Properties predicted by machine learning for materials that may not exist (not first-principles results).

triclinic In(SeO3)(OH) (P-1, No. 2), Cl_{O}, at the allowed chemical potentials that minimize its formation energy / ML-r²SCAN with HSE06 band edges (remark: further charges may be stable) / midgap formation energy 1.60 eV
BaLiTlSe2 (Pm), Na on Ba's site / an ML model of the study of a defect (r²SCAN+rVV10, against HSE06's band edges) (remark: further charges may be stable) / defect formation enthalpy at mid-gap E<sub>F</sub> under the growth conditions most favourable to the defect -0.16 eV
ordered Mg<sub>0.5</sub>Zn<sub>0.5</sub>Te<sub>0.5</sub>Se<sub>0.5</sub> (R3m, rhombohedral), fluorine-for-selenium substitution, at the allowed chemical potentials that minimize its formation energy / ML-r²SCAN+rVV10 with HSE06 band edges (remark: further charges may be stable) / midgap formation energy 1.74 eV
silver oxide (Ag<sub>2</sub>O) (Pn-3m, cubic), fluorine-for-oxygen substitution, at the allowed chemical potentials that minimize its formation energy / ML-r²SCAN with HSE06 band edges (remark: further charges may be stable) / midgap formation energy 1.07 eV
Ba7SrTi8O24 (I4mm), Sc on Ti's site / an ML model of the study of a defect (r²SCAN, against HSE06's band edges) (remark: further charges may be stable) / defect formation enthalpy at mid-gap E<sub>F</sub> under the growth conditions most favourable to the defect -0.11 eV
ordered Sr<sub>0.25</sub>Ca<sub>0.75</sub>O (Pm-3m, cubic), sodium interstitial defect / an ML model of the study of a defect (r²SCAN, against HSE06's band edges) (remark: further charges may be stable) / defect formation enthalpy at mid-gap E<sub>F</sub> under the growth conditions most favourable to the defect 2.53 eV
Hf<sub>3</sub>O<sub>3</sub>N<sub>2</sub> (Cmcm, orthorhombic), niobium-for-hafnium substitution / an ML model of the study of a defect (r²SCAN, against HSE06's band edges) (remark: further charges may be stable) / defect formation enthalpy at mid-gap E<sub>F</sub> under the growth conditions most favourable to the defect 1.43 eV
barium hafnium sulfide (BaHfS<sub>3</sub>) (Pnma, orthorhombic), barium antisite on the hafnium site, at the allowed chemical potentials that minimize its formation energy / ML-r²SCAN with HSE06 band edges (remark: further charges may be stable) / midgap formation energy 2.75 eV
In<sub>6</sub>Se<sub>7</sub> (P2<sub>1</sub>/m, monoclinic), germanium-for-selenium substitution, at the allowed chemical potentials that minimize its formation energy / ML-r²SCAN+rVV10 with HSE06 band edges (remark: further charges may be stable) / midgap formation energy 1.39 eV
MoGaBiO<sub>6</sub> (P312, trigonal), molybdenum antisite on the gallium site, at the allowed chemical potentials that minimize its formation energy / ML-r²SCAN with HSE06 band edges (remark: further charges may be stable) / midgap formation energy -1.08 eV
cadmium tetraphosphide (CdP<sub>4</sub>) (P2<sub>1</sub>/c, monoclinic), nitrogen-for-phosphorus substitution, at the allowed chemical potentials that minimize its formation energy / ML-r²SCAN with HSE06 band edges (remark: further charges may be stable) / midgap formation energy 1.34 eV
BaP<sub>3</sub> (C2/m, monoclinic), oxygen-for-phosphorus substitution, at the allowed chemical potentials that minimize its formation energy / ML-r²SCAN+rVV10 with HSE06 band edges (remark: further charges may be stable) / midgap formation energy 2.19 eV